A fitted model's guesses for real and hypothetical materials.

According to ML-r²SCAN+U, magnesium nickel hafnium sulfide (MgNiHfS4) in P2, No. 3 has an energy of the lowest non-ferromagnetic order relative to the ferromagnetic state of -51 meV per magnetic atom.
At the ML-r²SCAN level, ScCoRhHf intermetallic in F-43m, No. 216 shows an energy of the lowest non-ferromagnetic order relative to the ferromagnetic state of 16 meV per magnetic atom.
At the ML-r²SCAN level, MnNiSi4 in P4/nbm shows an energy of the lowest non-ferromagnetic order relative to the ferromagnetic state of -7 meV per magnetic atom.
At the ML-r²SCAN+rVV10 level, manganese zirconium telluride (MnZrTe2) in Pc, No. 7 shows an energy of the lowest non-ferromagnetic order relative to the ferromagnetic state of -47 meV per magnetic atom.